Machine-learning estimates for known or invented materials

Within ML-r2SCAN, Au8Sn3Ni3Cu6Mg6 (space group P4/mmm, no. 123) is found to have a predicted energy gap of 0.00 eV.
a CdTa electrode on HfO2, interfacial oxygen 2 nm⁻² was studied in ML-r2SCAN (remark: a learned potential made the glass), where its unrelaxed W_sep equals 2.03 J m⁻².
Within ML-r2SCAN+rVV10, TeS2 (space group P21212) is found to have a κL (avg., isotopically pure, 300 K, r2SCAN-BTE) of 1.36 W/mK.
Within ML-r2SCAN, the (01-11) face of Nd2O2Se (neodymium oxyselenide) (space group P-3m1, no. 164) (remark: 4f levels left out) is found to have an ionisation energy of 4.86 eV.
Within ML-r2SCAN+rVV10 with HSE06 band edges, Bi (0001)/rock salt-structured BaO (110) is found to have a Schottky barrier Φn of 0.85 eV.
Within ML-r2SCAN, DyNiSi2 (space group Cmcm) is found to have a bulk elastic modulus of 133 GPa.
Within ML-r2SCAN, a solid solution of molybdenum in aluminum at a temperature of 450 K is found to have a free energy of solute segregation to grain boundaries of -0.36 eV.
Within ML-r2SCAN, YbYO3 (space group Pnma, no. 62) is found to have a CBM effective mass of 28 m₀.
The (112) face of CuGeTe4 (space group C2/m, no. 12) was studied in ML-RPBE, where its CO adsorption energy (RPBE) equals -0.09 eV.
a-Si22Sb18Te38Se22 was studied in an ML model of a learned potential, where its density ρ equals 4.45 g/cm³.
Within ML-r2SCAN+rVV10, Y2MgSbRh2F17 (space group C2/m, no. 12) is found to have a formation energy per atom of -3.07 eV/atom.
The (110) face of LaAg6Te8 (space group Fm-3m, no. 225) was studied in ML-r2SCAN, where its γ_surf equals 0.29 J m⁻².
Within ML-r2SCAN, a BaLa electrode on Al2O3, interfacial oxygen 4.5 nm⁻² (remark: a learned potential made the glass; this method failed a lab check) is found to have an effective gate work function φm,eff of 3.10 eV.
CoMgNaF7 (space group I-4c2, no. 120) (at T = 300 K) was studied in ML-r2SCAN+U, where its lattice thermal conductivity κ_pure of isotopically pure material equals 1.85 W/mK.
Ga2Tl3Br9 (space group P6_3/mmc, no. 194) was studied in ML-r2SCAN and r2SCAN+rVV10, where its εs equals 14.8.
Within ML-r2SCAN+rVV10, Sr2ZnSnO (space group P4/mmm) is found to have a modulus of rigidity of 38.1 GPa.
Ca3V2Si3O12 (space group P-1) was studied in ML-r2SCAN+rVV10, where its bulk elastic modulus equals 147 GPa.
a DyCl3 (021)/Se (10-10) junction was studied in ML-r2SCAN+rVV10 with HSE06 band edges (remark: 4f levels left out), where its band offset VBM(DyCl3) − VBM(Se) equals -2.92 eV.
Within ML-r2SCANh, Ba3Fe3Hf2VO14 (space group P321) is found to have a formation energy per atom of -2.85 eV/atom.
a-(P2O5)0.82(Y2O3)0.18 was studied in ML-r2SCAN with HSE06's shift (remark: a learned potential made the glass; this method failed a lab check), where its predicted optical band gap Eg from the Tauc plot equals 7.24 eV.
The (100) face of TaSrK5P4 (space group Cc, no. 9) was studied in ML-r2SCAN, where its ionisation energy equals 2.24 eV.
Within ML-r2SCAN+rVV10, Rh (111)/rock salt-structured VC (110) (remark: this method failed a lab check) is found to have a separation work of 5.19 J m⁻².
Within ML-r2SCAN, the (010) surface of Cs2KAsO3 (space group P21/m) is found to have an ionisation energy of 3.13 eV.
The (100) face of In2ZnSiAs4 (space group I-42m, no. 121) (from the bulk band edges) was studied in ML-r2SCAN+rVV10, where its ionisation energy equals 5.13 eV.
The (11-26) face of SnIn2Te (space group R3m, no. 160) was studied in ML-r2SCAN+rVV10, where its γ_surf equals 0.50 J m⁻².
Within ML-r2SCAN, NiScCu4Zn2 (space group P4/mmm) is found to have a formation energy per atom of -0.16 eV/atom.
Within ML-r2SCAN+rVV10, amorphous Ta52Al31Fe17 oxide (remark: a learned potential made the glass) is found to have a density ρ of 6.35 g/cm³.
Cu diffusion via vacancies in CuGeO3 (copper metagermanate) (space group P2_1/c, no. 14) (ion charge: 3, path: the easiest) was studied in ML-r2SCAN on a learned potential's paths, where its migration energy ΔEm equals 1.55 eV.
STiRh (space group Imma) was studied in ML-r2SCAN, where its predicted energy gap equals 0.00 eV.
a-Y13As29Te58 was studied in ML-r2SCAN+rVV10 (remark: a learned potential made the glass), where its E equals 23.1 GPa.
a Pt2Si/Ge (110) stack was studied in ML-r2SCAN, where its interfacial energy equals 0.59 J m⁻².
Al2Ni4Y2Ca (space group C2/m, no. 12) was studied in ML-r2SCAN, where its plasma frequency equals 3.65 eV.